Machine-learning estimates, not calculations

{"formula": "CuAu-I ordered InGaAs2", "sg": "P-4m2", "case": "substitutional nitrogen on the arsenic sublattice beside beryllium on the gallium site, an ordered alloy", "xc": "ML-estimated HSE06", "defect-pair binding energy for Be_Ga(-1) + N_As(0) → Be_Ga–N_As(-1) [eV]": 0.03}
{"formula": "bixbyite Sc2O3", "case": "complex of a Co atom at an interstitial site and a Fe_i interstitial", "xc": "ML-estimated HSE06", "remark": "shallow levels aren't counted", "+1/0 charge-state transition energy above the VBM [eV]": 4.75}
{"formula": "alpha-Al2O3", "sg": "R-3c", "case": "Li on the Al sublattice with substitutional Fe on the Al site as its nearest neighbour", "xc": "estimated HSE06", "remark": "shallow levels aren't counted", "+1/0 ionization level above the VBM [eV]": 0.67}
{"formula": "zinc-blende GaAs", "sg": "F-43m", "case": "nearest-neighbor pair of a vacancy on the arsenic site and germanium in place of one gallium atom", "xc": "ML-predicted HSE06", "binding energy (positive if they attract) (Ge_Ga(+1) + v_As(-1) → Ge_Ga–v_As(0)) [eV]": 0.74}
{"formula": "bulk 2H-WSe2", "case": "0 state of Ge in interstitial configuration", "xc": "surrogate HSE06", "migration barrier [eV]": 1.07}
{"formula": "hexagonal La2O3", "case": "tin replacing a lanthanum atom paired with an oxygen vacancy", "xc": "ML-predicted HSE06", "pair binding energy (Sn_La(-1) + v_O(-1) → Sn_La–v_O(-2)) [eV]": 1.33}
{"formula": "wurtzite AlN", "case": "As_N-Na_i pair", "xc": "ML-HSE06", "binding energy (positive if they attract) (As_N(+1) + Na_i(+1) → As_N–Na_i(+2)) [eV]": -0.22}
{"formula": "SiGe, ordered as zinc blende (the real alloy is random)", "case": "nearest-neighbour configuration of the V_Si defect and an interstitial Be atom", "xc": "surrogate HSE06", "binding energy of the 0 complex [eV]": 2.12}
{"formula": "beta-Ga2O3", "case": "Mg on Ga's site next to interstitial N", "xc": "estimated HSE06", "remark": "shallow levels aren't counted", "-1/-2 ionization level above the VBM [eV]": 3.33}
{"formula": "diamond", "case": "magnesium in place of one carbon atom beside a silver atom occupying a carbon site", "xc": "estimated HSE06", "remark": "shallow levels aren't counted", "transition level above valence band (0/-1) [eV]": 2}
{"formula": "wurtzite BeO", "case": "first-neighbour pair formed by the La-on-Be substitution and a single C atom replacing Be", "xc": "surrogate HSE06", "remark": "shallow levels aren't counted", "-2/-3 level, VBM-referenced [eV]": 7.65}
{"formula": "wurtzite GaN", "case": "F_N substitution next to a V_N vacancy", "xc": "surrogate HSE06", "fixed-charge binding energy (q = -1) [eV]": 0.88}
{"formula": "4H-SiC", "case": "substitutional Ga on the C site adjacent to an interstitial N atom", "xc": "ML-estimated HSE06", "pair binding energy for a Fermi level at mid-gap [eV]": 0.79}
{"formula": "monoclinic ZrO2", "case": "Be on Zr's site next to Cl on O's site", "xc": "ML-predicted HSE06", "binding energy in the neutral charge state [eV]": 5.44}
{"formula": "polar orthorhombic HfO2", "case": "vacancy-mediated S_O (V_O partner), q = -2", "xc": "ML-r2SCAN", "migration energy [eV]": 3.19}
{"formula": "β-Si3N4", "case": "extra, interstitial hydrogen atom next to a potassium interstitial", "xc": "ML-predicted HSE06", "remark": "shallow levels aren't counted", "transition level above valence band (0/-2) [eV]": 5.49}
{"formula": "HfZrO4", "sg": "Pc", "case": "one Ca atom in place of a host Zr atom and substitutional Lu on the Zr site on neighbouring sites, an ordered alloy", "xc": "estimated HSE06", "binding energy for E_F pinned at the conduction band's bottom [eV]": -0.3}
{"formula": "zircon, ZrSiO4", "case": "Mo_Si-Nb_Zr complex", "xc": "surrogate HSE06", "binding energy (positive if they attract) (Mo_Si(+1) + Nb_Zr(0) → Mo_Si–Nb_Zr(+1)) [eV]": 0.49}
{"formula": "bulk 2H-MoS2", "case": "Mg_Mo-N_S complex", "xc": "surrogate HSE06", "remark": "shallow levels aren't counted", "thermodynamic -2/-3 level above the valence band [eV]": 1.19}
{"formula": "HfSiO4", "sg": "I41/amd", "case": "Br_O-V_O complex", "xc": "ML-predicted HSE06", "Fermi-level-dependent binding energy at the conduction band's bottom [eV]": 0.49}
{"formula": "litharge-type SnO", "case": "interstitial Cu, q = +2", "xc": "ML-predicted HSE06", "migration enthalpy [eV]": 0.64}
{"formula": "In2O3", "sg": "Ia-3", "case": "C interstitial, q = +4, bixbyite", "xc": "ML-HSE06", "energy barrier for diffusion (excluding formation) [eV]": 1.71}
{"formula": "quartz (SiO2)", "sg": "P3221", "case": "substitutional Re on the Si site and the F_i defect on neighbouring sites", "xc": "ML-predicted HSE06", "energy lowering upon pairing, Re_Si(+1) + F_i(-1) → Re_Si–F_i(0) [eV]": 1.92}
{"formula": "Co", "sg": "P63/mmc", "case": "N in interstitial configuration, hcp", "xc": "ML-estimated r2SCAN", "migration barrier [eV]": 1.07}